| compound | functional | remark | work of separation [J/m²] |
|---|---|---|---|
| tetragonal CuInSe2(101) covered by tetragonal HfGeO4(001) | ML-r²SCAN+rVV10 | this method failed a lab check | 0.4 |
| cubic InSb(110) covered by trigonal Nd2O2Se(01-11) | ML-r²SCAN+rVV10 | this method failed a lab check | 0.4 |
| cubic Si(100) covered by cubic LaRh2(110), coincidence cell 4 | ML-r²SCAN+rVV10 | this method failed a lab check | 3.8 |
| cubic TbZn(111) covered by cubic YSb(100) | ML-r²SCAN+rVV10 | this method failed a lab check | 1.6 |
| cubic GaAs(110) covered by cubic Pd(111) | ML-r²SCAN+rVV10 | this method failed a lab check | 2.5 |
| orthorhombic Bi2Al4O9(010) covered by cubic V3Sn(100) | ML-r²SCAN+rVV10 | this method failed a lab check | 2.4 |
| orthorhombic PbCl2(101) covered by hexagonal Pr(0001) | ML-r²SCAN+rVV10 | this method failed a lab check | 1.8 |
| cubic TiIr3(111) covered by orthorhombic ZnSb(100) | ML-r²SCAN+rVV10 | this method failed a lab check | 2.6 |
| cubic ZnAl2S4(110) covered by cubic Ag(111) | ML-r²SCAN+rVV10 | this method failed a lab check | 0.7 |
| P63/mmc RhTe(10-10) on R-3m Bi2GeTe4(0001), fit 2 | ML-r²SCAN+rVV10 | this method failed a lab check | 0.3 |
| cubic VN(100) covered by orthorhombic Fe3Al2Si4(001) | ML-r²SCAN+rVV10 | this method failed a lab check | 2.6 |
| P3121 GeO2(10-10) on Fd-3m MgAl2O4(100) | ML-r²SCAN+rVV10 | this method failed a lab check | 3.6 |
| orthorhombic Zn2PN3(100) covered by SiO2(001) [P4_12_12] | ML-r²SCAN+rVV10 | this method failed a lab check | 2.0 |
| cubic Ag(111) covered by hexagonal ZrTe(11-20), coincidence cell 2 | ML-r²SCAN+rVV10 | this method failed a lab check | 1.6 |
| tetragonal SeO2(100) covered by cubic LiF(100) | ML-r²SCAN+rVV10 | this method failed a lab check | 0.2 |
| P21/c SrNb2O6(010) on I-42d CuBSe2(101), fit 2 | ML-r²SCAN+rVV10 | this method failed a lab check | 0.7 |